Estimates, from a fitted model

Columns: ML-estimated enthalpy of formation from the elements [eV/atom]; ML-estimated volume per atom V₀ [Å³]; ML-estimated thermal conductivity λ [W/(m K)]; ML-estimated bulk modulus [GPa]; ML-estimated Debye temperature [K]
P$_2$O$_2$(SO$_4$) | -1.9 13.88 3.71 21.0 300
sodium barium palladium fluoride Na$_6$Ba$_2$Pd$_3$F$_{22}$ | -2.6 14.27 1.24 35.9 280
iron cobalt selenide Fe$_{0.5}$Co$_{0.5}$Se | -0.36 18.77 3.54 45.4 220
NaTbO2 | -3.1 14.04 4.65 95 430
ordered Zr$_{0.25}$Ti$_{0.75}$ | -0.04 18.99 17.2 97 330
intermetallic NiW$_2$ | -0.01 14.09 24.9 299 380
NaH0.3F0.7 | -2.2 13.08 5.7 38.3 460
hexagonal bismuth selenochloride (BiSeCl) (P6$_3$mc) | -0.66 28.1 1.02 30.4 150
K3Tl2Fe3PtCl13 | -1.4 26.9 0.62 19.7 170
rubidium lead palladium bromide Rb$_2$Pb$_2$PdBr$_8$ | -1.2 33.5 0.361 14.2 110
cubic iron lutetium yttrium oxide Fe$_{2.63}$Lu$_{0.09}$Y$_{0.09}$O$_4$ (Fd-3m) | -1.8 10.52 6.3 185 550
Al3Os | -0.48 15.64 10.2 145 440
FeSb$_2$Te$_4$ | -0.15 29.0 1.18 27.9 160
CaNi | -0.10 21.7 47.3 49.3 280
molybdenum bromide Mo$_4$Br | -0.08 17.18 15.1 143 300
SH8O8 | -1.1 9.37 1.23 17.5 320